These calculated values have been blurred a little, so none is exact

crystal  case  functional  result
diamond cubic Si  sulfur–boron complex (SSi–BSi)  approximate DFT-HSE06  binding energy (positive if they attract) (Fermi level at the valence band's top) 0.48 eV
monoclinic ZrO$_{2}$  magnesium–carbon complex (MgZr–CO)  approximate DFT-HSE06  binding energy (positive if they attract) (C_O(+2) + Mg_Zr(-2) → C_O–Mg_Zr(0)) 2.09 eV